Estimates for ideal, clean interfaces

Within ML-predicted r²SCAN+rVV10, P4/mmm CoPt(001) on Pm-3m ZrIr3(111) is found to have an interface separation energy of 4.67 J/m2.

cubic Ir (100)/body-centered cubic Na (100) was studied in ML-predicted r²SCAN+rVV10, where its interface separation energy equals 2.04 J/m2.

Within ML-predicted r²SCAN+rVV10, rhombohedral GeSb2Te4 (0001)/monoclinic SrSiO3 (10-1) is found to have an interface separation energy of 0.29 J/m2.

Within ML-predicted r²SCAN+rVV10, P6422 TaSi2(0001) on R-3m CdCN2(11-20) (remark: this method failed a lab check: work of separation) is found to have an interface separation energy of 1.5 J/m2.

cubic TiRu (110)/B1 KI (100) was studied in ML-predicted r²SCAN+rVV10 (remark: this method failed a lab check: work of separation), where its interface separation energy equals 0.58 J/m2.

Within ML-predicted r²SCAN+rVV10, hexagonal Ru (10-10)/orthorhombic ZrPtGe (001) is found to have an interface separation energy of 4.24 J/m2.

Within ML-predicted r²SCAN+rVV10, an Au (001)/anatase-structured TiO2 (101) stack (remark: this method failed a lab check: a work of adhesion's change between two substrates) is found to have a work of interfacial separation per unit area of 0.55 J/m2.

Within ML-predicted r²SCAN+rVV10, cubic YIr2 (100)/B1 KF (100) (remark: this method failed a lab check: work of separation) is found to have an interface separation energy of 0.8 J/m2.

Fm-3m Yb(100) on Pnma IrGe(001) was studied in ML-predicted r²SCAN+rVV10, where its interface separation energy equals 3.02 J/m2.

Within ML-predicted r²SCAN+rVV10, sulvanite-type Cu3VSe4 (110)/trigonal Si3N4 (10-10) is found to have an interface separation energy of 1.4 J/m2.

Within ML-predicted r²SCAN+rVV10, body-centered cubic Nb (100)/cubic Mo3Ge (100) is found to have an interface separation energy of 4.61 J/m2.

cubic SrTe (100)/tetragonal AgTaF6 (001) was studied in ML-predicted r²SCAN+rVV10, where its interface separation energy equals 0.92 J/m2.

Within ML-predicted r²SCAN+rVV10, cubic V3Sb (111)/cubic CaF2 (111) (remark: this method failed a lab check: work of separation) is found to have an interface separation energy of 1.52 J/m2.

Within ML-predicted r²SCAN+rVV10, β-Co (110)/trigonal Ti3O (0001) is found to have an interface separation energy of 5.56 J/m2.

orthorhombic CuSbS2 (001)/orthorhombic YCuS2 (100) was studied in ML-predicted r²SCAN+rVV10, where its interface separation energy equals 0.69 J/m2.

Within ML-predicted r²SCAN+rVV10, rhombohedral AgScO2 (01-12)/orthorhombic AlTaO4 (010) is found to have an interface separation energy of 1.64 J/m2.